formula	functional	valence band offset ΔEv (positive if lower in Cu2HgSiSe4) [eV]
Ca2SnO4(010) (Pbam)/Cu2HgSiSe4(010) (Pmn2_1) junction	ML-r2SCAN+rVV10 with HSE06 band edges	-2.1